Calculated results with some random noise added

wurtzite gallium nitride, Si substitutional on Ga neighboring an As substitutional on N by approximate DFT-HSE06 -> E_b (Fermi energy at the conduction band edge, > 0 is attractive) -0.16 eV
monoclinic hafnium oxide, Sr substitutional on Hf neighboring a Sr substitutional on Hf by approximate DFT-HSE06 (remark: the host may rearrange around Sr_Hf–Sr_Hf(0); the host may rearrange around Sr_Hf(0)) -> E_b ((Sr_Hf–Sr_Hf)^{0} from Sr_Hf^{0} + Sr_Hf^{0}, > 0 is attractive) 1.64 eV
HZO (space group Pc), Y substitutional on Zr neighboring an Al substitutional on Hf, chemically ordered alloy by approximate DFT-HSE06 (remark: the host may rearrange around Al_Hf–Y_Zr(0)) -> (2-/0) CTL above the VBM 1.21 eV
4H-silicon carbide, O substitutional on C neighboring a Mg substitutional on Si by approximate DFT-HSE06 -> E_b (neutral pair from neutral constituents, > 0 is attractive) 6.4 eV